Predictions of a model fitted to DFT:

Calculations on Zr2Cu/InGaP2(001) with ML-r²SCAN yield an interface energy of -1.47 J/m^2.
Calculations on SnTiMg2O6 (#146) with ML-r²SCAN (remark: without LO-TO splitting) yield a highest optical phonon frequency at Γ of 726 cm-1.
With ML-r²SCAN, we obtain for the (110) facet of InTaNi2 (#225) a workfunction of 4.58 eV.
Calculations on an InSe(0001) [P-6m2]/SrTiO3(100) junction with ML-r2SCAN+rVV10 with HSE06 band edges yield a VBM of InSe relative to SrTiO3 of 1.24 eV.
Calculations on SnBiKS3 (#11) with ML-r2SCAN+rVV10 yield a me* of 0.41 m_0.
With ML-HSE06, we obtain for PuScKCl6 (#163) an estimated E_gap of 1.05 eV.
With ML-r2SCAN+rVV10, we obtain for RuWSe4 (#164) a hole effective mass of 1.08 m_0.
Calculations on the antimony self-interstitial in ordered In0.5Al0.5Sb (#122) with ML-r2SCAN+rVV10 with HSE06 band edges (remark: further charges may be stable) yield a (0/−) defect level above the top of the valence band of 0.77 eV.
Calculations on W2AgErO8 (#12) with ML-G0W0 with spin-orbit coupling (remark: 4f levels left out) yield an estimated E_gap of 4.71 eV.
With ML-r²SCAN, we obtain for the (311) facet of NdBCSe (#64) (from the bulk band edges) (remark: 4f levels left out) an ionization potential (IP) of 4.39 eV.
With ML-r2SCAN+rVV10, we obtain for Pm-3m BaNbO3(100) on Fddd TiGe2(111), fit 2 (remark: this method failed a lab check) a W_sep of 1.37 J/m^2.
With an ML model of the study of adsorption in HSE06 (starting from r2SCAN's structures), we obtain for the (100) surface of Bi4ZnS9 (P2/c) a DFT-HSE06 adsorption energy of atomic oxygen of 1.95 eV.